Machine-learning estimates, not calculations

Calculations on the nearest-neighbour configuration of Y occupying one Zn site and Mn at a site normally held by Zn in wurtzite ZnO (space group P63mc) with surrogate HSE06 yield a binding energy in the neutral charge state of 0.15 eV.
Calculations on the In_Zr-Si_Zr complex in monoclinic ZrO2 (space group P21/c) with estimated HSE06 yield a binding energy evaluated at the conduction band's bottom of -0.1 eV.
Calculations on the nearest-neighbour configuration of a single Hf vacancy and As occupying one O site in monoclinic HfO2 (space group P21/c) with ML-HSE06 yield a fixed-charge binding energy (q = -3) of 3.4 eV.
Calculations on substitutional S on the Si site paired with the W_C substitutional defect at nearest-neighbour distance in 3C-SiC with ML-estimated HSE06 yield an energy lowering upon pairing, S_Si(0) + W_C(+1) + e⁻ → S_Si–W_C(0) of 1.92 eV.